ML estimates for materials that may not exist (not calculations)

When Ca0.5Pb0.5Zr0.75Sn0.25O3/LaYO3 on LaInO3(001) is calculated with an ML model of a dielectric-dependent hybrid with spin–orbit coupling (remark: this method failed a lab check), the CBO (second layer relative to the first layer) is 1.7 eV.
When Sb$_{3}$Co (P4/mmm) is calculated with ML-PBEsol with spin–orbit coupling, the ρ(300 K) is 20 uOhm cm.
When BaZnSiAg$_{2}$SnSe$_{7}$ (P$\bar{1}$) is calculated with ML-DD-r2SCANH with spin-orbit coupling, the predicted electronic band gap is 2.0 eV.
We ran ML-DFT (r2SCAN) on Mg$_{7}$LiB$_{16}$ (P6/mmm) and found that its predicted electronic band gap is 0.0 eV.
When C$_{2}$S$_{2}$Cl$_{4}$ (P2$_{1}$/c) is calculated with ML-r2SCAN+rVV10, the m$_{e}$* is 3 m₀.
We ran ML-DFT (r2SCAN) on H$_{2}$AsS$_{2}$ (C2/m) and found that its high-frequency dielectric constant ε$_{∞}$ (r2SCAN) is 5.2.
We ran ML-r2SCANh on Sn$_{3}$Po$_{3}$GeTe (R3) (remark: without LO-TO splitting) and found that its highest Γ-point phonon frequency is 146 cm⁻¹.
When FeVAlHf (Ama2) is calculated with ML-DFT (r2SCAN), the predicted electronic band gap is 0.0 eV.
When fluorine incorporated on the oxygen sublattice (F$_{O}$) in C$_{5}$H$_{5}$AgClN$_{3}$O$_{3}$ (P2$_{1}$2$_{1}$2) is calculated with ML-hybrid DFT (HSE06) (remark: further charges may be stable), the (0/-) defect level above the top of the valence band is 1.0 eV.
When ZnP$_{4}$ (P4$_{1}$2$_{1}$2) is calculated with ML-DFT (r2SCAN), the ε$_{inf}$ is 13.
When a dilute Ga solute in La (P6$_{3}$/mmc) is calculated with ML-DFT (r2SCAN), the heat of solution ΔH$_{sol}$ from the pure element is -0.9 eV.
When In2Ga4Te3S15 (Cccm) (at 300 K) is calculated with ML-r2SCAN+rVV10, the isotope-pure lattice thermal conductivity (LTC) is 1.6 W/mK.
When La$_{5}$O$_{2}$NSe$_{4}$ (C2/m) is calculated with ML-DFT (r2SCAN), the hole effective mass m$_{h}$* is 2.2 m₀.
When YScO$_{3}$ (100) grown on ZnTe (110) is calculated with ML-r2SCAN+rVV10 with HSE06 band edges, the VBO (film relative to the substrate) is -2.5 eV.
We ran an ML model of a learned potential on a-As$_{24}$Si$_{3}$S$_{62}$Te$_{11}$ and found that its mass density (ρ) is 3.1 g cm⁻³.
We ran ML-r2SCAN+rVV10 on a-P$_{0.89}$Ge$_{0.11}$O$_{1.809}$N$_{0.424}$ (remark: a learned potential made the glass) and found that its ΔE$_{f}$ is -2.0 eV per atom.
When ZnY$_{6}$S$_{3}$Se$_{2}$ (C2/m) is calculated with ML-r2SCAN+rVV10, the shear elastic modulus is 51 GPa.
We ran ML-HSE06 with spin–orbit coupling on Al0.8125Ga0.1875As/Al0.25Ga0.75As0.625Sb0.375 on InP(110) (remark: this method failed a lab check) and found that its VBO (first layer relative to the second layer) is -0.6 eV.
When the AlP$_{0.8125}$Sb$_{0.1875}$–In$_{0.5}$Al$_{0.5}$As$_{0.5}$P$_{0.5}$ heterointerface, coherently strained to (110)-oriented GaAs is calculated with ML-HSE06 with spin–orbit coupling (remark: this method failed a lab check), the VBO (first layer relative to the second layer) is -0.1 eV.
When bilayer P2O3 is calculated with ML-r2SCAN+rVV10 (remark: this method failed a lab check), the work of separation is 0.21 J m⁻².
We ran ML-DFT (r2SCAN) on the (100) surface of La3Er3Pd3Rh3Se8 (P2/m) and found that its surface energy σ is 0.7 J m⁻².
When Cu16TaP15N32 (I-4) is calculated with ML-GW (G0W0@HSE06), the predicted electronic band gap is 3.2 eV.
We ran ML-DFT (r2SCAN) on Cs14Ba7Zn5Cd14SO32 (P-1) and found that its compression modulus is 46 GPa.
We ran ML-r2SCAN+rVV10 on amorphous Hf90Te5Sb5 oxide (remark: a learned potential made the glass) and found that its ΔE$_{f}$ is -3.5 eV per atom.